Surrogate-model predictions

estimated HSE06 gives As on In's site next to Ga on O's site in bixbyite In2O3 in Ia-3 an E_bind ((As_In–Ga_O)^3+ formed from As_In^2+ + Ga_O^+, > 0 is attractive) of 1.05 eV. ML-estimated HSE06 gives Mo on Sn's site next to Sb on Sn's site in rutile SnO2 in P42/mnm an E_bind (Fermi energy at the valence band edge, > 0 is attractive) of -0.67 eV.